Learned estimates of DFT results for real and hypothetical materials

ML-r2SCAN run on amorphous Cu63Y26Ti11 (remark: a learned potential made the glass; the modulus is about 15% above a fully relaxed glass's) finished: Young's modulus E = 62 GPa